PbY5Te4 [I4/m], neutral yttrium-site vacancy (V_{Y}), Y-rich by ML-DFT-r2SCAN → formation energy E_f 0.78 eV
Nb4O5 [P42/nmc], neutral O vacancy, O-rich by ML-DFT-r2SCAN → formation energy E_f 5.08 eV
Mn2Hf5Ga [Cmmm], neutral manganese-site vacancy (V_{Mn}), Mn-rich by ML-DFT-r2SCAN → formation energy E_f 1.49 eV
FeInZrSe3 [Cmcm], neutral Se vacancy, Se-rich by ML-DFT-r2SCAN → formation energy E_f 2.80 eV
CaBi2ZrO6 [R3], neutral oxygen-site vacancy (V_{O}), O-rich by ML-DFT-r2SCAN → formation energy E_f 4.15 eV
AcLaAs2AuO [C2/m], neutral Ac vacancy, Ac-rich by ML-DFT-r2SCAN → formation energy E_f 6.59 eV
Ga4NAs3 [P-43m], neutral nitrogen-site vacancy (V_{N}), N-rich by ML-r²SCAN+rVV10 → formation energy E_f 1.87 eV
NaAs [P212121], neutral arsenic-site vacancy (V_{As}), As-rich by ML-DFT-r2SCAN → formation energy E_f 1.53 eV
SrTi(PO4)2 [C2/c], neutral strontium-site vacancy (V_{Sr}), Sr-rich by ML-DFT-r2SCAN → formation energy E_f 12.15 eV
CsBiO2 [C2/c], neutral oxygen-site vacancy (V_{O}), O-rich by ML-DFT-r2SCAN → formation energy E_f 3.18 eV
ZrCo8Zn3 [P3m1], neutral zinc-site vacancy (V_{Zn}), Zn-rich by ML-DFT-r2SCAN → formation energy E_f 1.53 eV
Ce3NiSiS7 [P63], neutral sulfur-site vacancy (V_{S}), S-rich by ML-r²SCAN+rVV10 → formation energy E_f 3.17 eV
Fe2MnZn [I4mm], neutral Fe vacancy, Fe-rich by ML-DFT-r2SCAN → formation energy E_f 1.26 eV
Si18H18ClCuN [P-1], neutral hydrogen-site vacancy (V_{H}), H-rich by ML-r²SCAN+rVV10 → formation energy E_f 1.06 eV
Mg3Ga2O4 [Cmcm], neutral magnesium-site vacancy (V_{Mg}), Mg-rich by ML-DFT-r2SCAN → formation energy E_f 3.34 eV
Sc6MnAl [Pm-3m], neutral Sc vacancy, Sc-rich by ML-DFT-r2SCAN → formation energy E_f 1.27 eV
Nb3Sb [Pm-3n], neutral Nb vacancy, Nb-rich by ML-DFT-r2SCAN → formation energy E_f 2.44 eV
Mg3NbZn3Se4O4 [Cmmm], neutral oxygen-site vacancy (V_{O}), O-rich by ML-DFT-r2SCAN → formation energy E_f 5.44 eV
BiSb7S12 [C2/m], neutral sulfur-site vacancy (V_{S}), S-rich by ML-r²SCAN+rVV10 → formation energy E_f 1.44 eV
Ca3Ga4O9 [P-1], neutral oxygen-site vacancy (V_{O}), O-rich by ML-DFT-r2SCAN → formation energy E_f 4.14 eV
Ta3Os8Sn5 [Cm], neutral osmium-site vacancy (V_{Os}), Os-rich by ML-DFT-r2SCAN → formation energy E_f -0.04 eV
YNi4Sn6 [I-42m], neutral yttrium-site vacancy (V_{Y}), Y-rich by ML-DFT-r2SCAN → formation energy E_f 2.14 eV
InPO4 [P-1], neutral phosphorus-site vacancy (V_{P}), P-rich by ML-DFT-r2SCAN → formation energy E_f 12.85 eV
C13H15CdI2N5 [P-1], neutral Cd vacancy, Cd-rich by ML-r²SCAN+rVV10 → formation energy E_f 2.87 eV